# Output of a DFT surrogate for materials that may not exist (not first-principles results)

[ML-r²SCAN+rVV10] monoclinic In4SnPtSe8 (100) (Pc): ionization potential (IP) = 5.39 eV
[ML-r²SCAN+D4] Sb4As2S3 (P-3m1), (0001) surface: ionization potential (IP) = 5.53 eV
[ML-r²SCAN+rVV10] C3H5F5O2S (Cmm2), (010) surface: ionization potential (IP) = 7.07 eV
[ML-r2SCAN] monoclinic Ba3V2S8 (111) (C2/c): ionization potential (IP) = 5.27 eV
[ML-r²SCAN+rVV10] double perovskite Sr2DyRuO6 (10-1) (remark: 4f levels left out): ionization potential (IP) = 5.11 eV
[ML-r2SCAN] tetragonal Tm6PdO12 (001) (P-4m2) (remark: 4f levels left out): ionization potential (IP) = 6.14 eV
[ML-r²SCAN+rVV10] orthorhombic ScSBr (001) (Pmmn): ionization potential (IP) = 7.00 eV
[ML-r²SCAN+rVV10] monoclinic GAB (221) (C2): ionization potential (IP) = 6.97 eV
[ML-r²SCAN+rVV10] orthorhombic CsEu2Cl5 (100) (Cmmm): ionization potential (IP) = 2.76 eV
[ML-r²SCAN+rVV10] trigonal SiScP2S6 (0001) (P-31c): ionization potential (IP) = 6.36 eV
[ML-r2SCAN] tetragonal AgBSe2 (110) (I-42d): ionization potential (IP) = 5.60 eV
[ML-r2SCAN] orthorhombic Ba2TbInSe5 (010) (Cmc2_1) (remark: 4f levels left out): ionization potential (IP) = 5.50 eV
[ML-r2SCAN] orthorhombic BaBeO2 (010) (Cmcm): ionization potential (IP) = 4.07 eV
[ML-r2SCAN] Ra2CaC6O6N6 (R-3), (0001) surface: ionization potential (IP) = 5.58 eV
[ML-r2SCAN] monoclinic NbS2H (010) (Cc): ionization potential (IP) = 5.62 eV
[ML-r²SCAN+rVV10] triclinic ordered CoSn0.5Ge1.5SeS3 (1-10) (P-1): ionization potential (IP) = 5.47 eV